Task: estimate the ML-HSE result for monoclinic C$_5$H$_4$Cl$_2$Zn$_3$B$_3$ (P2$_1$/m).
Answer: estimated band gap 2.8 eV